Machine-learning estimates (not simulated directly)

- NbAs(001) [I41md] on a Cu2O(110) [Pn-3m] substrate: ML-r2SCAN+rVV10 (remark: this method failed a lab check) work of separation 3.6 J/m²
- C1 N5 Sc6 (C2/m, monoclinic): ML-DFT (r2SCAN) G 150 GPa